Please note that all values here are machine-learned estimates of the indicated method's results, not actual calculations or measurements. Some random noise has been added.

The predicted best-site segregation energy (interface minus semiconductor interior) for Sb on a host lattice site where Mo8P5 meets Si(111) (remark: an idealized interface), using estimated r²SCAN, is -1.4 eV.
The table lists the estimated r²SCAN dopant segregation energy (positive if the dopant prefers the semiconductor interior to every interface site) for the RhGe/Ge(001) interface with the Sn-on-Ge substitution (remark: an idealized interface) as -0.6 eV.
For a system consisting of Mg on a host lattice site at the interface of a-La0.9Ga0.1O1.5 on SiGe(001) (remark: an idealized interface; a learned potential made the glass), the estimated r²SCAN interfacial dopant segregation energy is about -0.2 eV.
The short answer is that the estimated r²SCAN interface segregation energy (lowest-energy interface site minus semiconductor bulk site) for a single Cl interstitial at the interface between Pd2Ge (Fe2P type) and Ge(111) (remark: an idealized interface) is -2.58 eV.
Result for Co(0001) on BaO(001) (rock salt structure) with Mg at an areal density of 11.8 nm^-2 where the two meet (remark: not checked against measurements), estimated r²SCAN level, relaxed separation work: 0.53 J m-2.
Using estimated r²SCAN, we find that the best-site segregation energy (interface minus semiconductor interior) for As substituting for Si at the interface that Si(001) forms with a-SiO1.22N0.52 (remark: an idealized interface; a learned potential made the glass) is -0.60 eV.
Within the estimated HSE06 approximation, the association energy for neutral pair from neutral constituents (energy cost of separating the pair) for a Zn–Cl defect pair (Zn_Ca–Cl_i) in fluorite calcium fluoride takes the value about 2.3 eV.
For Ti on Ge's site next to interstitial Na in diamond-cubic Ge (Fd-3m), the E$_{bind}$ (positive if bound) for neutral pair from neutral constituents at the estimated HSE06 level of theory is 0.9 eV.
What does estimated r²SCAN give for the relaxed separation work (lower of the values for leaving the impurity on the film or on the substrate) of an overlayer of Au(001) on ZrO2(210) (polar orthorhombic hafnia structure) with Si at an areal density of 6.0 nm^-2 at the buried interface (remark: not checked against measurements)? 1.1 J m-2.
Going by estimated HSE06, the pairing energy (neutral pair from neutral constituents, energy released on pairing) for the Ag_Ge–Pdᵢ center in α-germanium should be about 1.4 eV.
Question: For O on Ge's site next to interstitial C in zinc-blende SiGe (F-43m, an ordered alloy), what is the binding energy E$_b$ for neutral defects (positive means attraction) in estimated HSE06? Answer: 2.69 eV.
Applied to Br$_{Si}$–Mn$_{Si}$ in Si (elemental silicon), estimated HSE06 gives the association energy (neutral pair from neutral constituents, energy cost of separating the pair) as about 2.1 eV.
The entry for the Re-Zn pair (Re_{Ga}–Zn_{i}) in zinc-blende GaAs (F-43m) records the estimated HSE06 binding energy (positive if they attract) (between neutral defects) as about 0.97 eV.
For the binding energy of the complex (neutral pair from neutral constituents, isolated defects minus complex) for Mn at the Ti position adjacent to Cr in an interstitial position in antiferrodistortive STO, the estimated HSE06 value is 4.8 eV.
